Estimates, from a fitted model

Columns: ML-estimated volume per atom [Å³ per atom]; ML-estimated rigidity modulus [GPa]; ML-estimated formation enthalpy [eV/atom]
Cs₅Ca₂AlP₄Se₁₆ | 32.1, 8.9, -1.05
Rb₂HfI₆ | 42.3, 6.3, -1.41
Nd₃TiI₃ | 33.6, 15.8, -1.14
Er₂Ni₃Ge₂ | 16.24, 60, -0.74
Li₂Cu₃Ge₄O₁₂ | 11.01, 47.7, -1.73
Ti₀.₉Nb₀.₁N | 9.73, 189, -1.74
Co₂CuCl₄O₂F₈ | 15.79, 11.1, -1.25
Ca₀.₉Y₀.₁Co₀.₉₂Al₀.₁₆Si₁.₉₂O₆ | 11.16, 66, -2.95
BaCu₈Pt₄ | 14.99, 48.5, -0.20
Nd₆SiBr₁₀ | 32.4, 12.7, -1.94
Na₂PPd | 20.2, 18.6, -0.55
Ga₆Te₁₄Si₃H₂ (P-3m1, no. 164) | 29.8, 12.7, -0.31
RbMnC₂ | 19.73, 23.2, 0.13
Hf3Sc4As3O14 | 13.34, 54, -3.12
K4Ta11Al2O20F | 12.79, 87, -2.68
GaH₁₀N₂Cl₅O | 13.05, 8.0, -0.86
Ba₆C₁₃N₂O₁₂ | 15.10, 17.8, -1.52
NaSrB₅O₉ | 11.26, 28.1, -2.77
Br₈H₈Nb₂O₅V₅ | 15.97, 19.0, -1.30
SiAg2HgSe4 | 25.1, 14.5, -0.32
Sr5Ga2Mo2O12 | 13.01, 66, -2.72
YbGe₃ | 19.58, 45.1, -0.45
Sr5Fe3BrO9 | 14.91, 45.2, -2.59
K₃FeC₆Li₆ | 16.76, 16.8, -0.07